Surrogate-model predictions

1. monoclinic hafnium dioxide (P21/c), interstitial Li complexed with interstitial Cu: ML-HSE association energy (isolated defects minus complex) for neutral pair from neutral constituents 1.39 eV
2. 4H-SiC (P63mc), Ga on Si's site next to Pt on Si's site: ML-estimated HSE association energy (isolated defects minus complex) for neutral pair from neutral constituents 0.66 eV